# Estimates from a network trained on simulations for materials that may not exist

ML-DFT (r2SCAN) predicts that BaMg3GeN4 (space group Cm) (temperature: 300 K) has a frequency below which heat is carried (50%) of 64 cm-1.
ML-r2SCAN with HSE06 band edges predicts that Cl(S) in Ag3PS4 (space group Pmn21) (remark: further charges may be stable) has a transition level below conduction band (0/-1) of 1.0 eV.
ML-DFT (r2SCAN) predicts that Y5Sc4Ge10 (space group Cmmm) has a volume of 21 Å³ per atom.
ML-DFT (r2SCAN) gives Mg16Ti8Zn6InSn2 (space group Imm2) a states at the Fermi level of 0.34 per eV per atom.
ML-DFT (r2SCAN) gives Ba2InAu4Ge3 (space group P-4m2) a highest plasma frequency of 5.0 eV.
ML-DFT (r2SCAN) predicts that ScFeCO (space group P21) has a highest phonon frequency of 823 cm-1.
ML-DFT (r2SCAN) predicts that BeIn3 (space group R-3m) has a volume of 22 Å³ per atom.
ML-DFT (r2SCAN) predicts that Ni4WMn3 (space group P4/mmm) has a states at the Fermi level of 0.46 per eV per atom.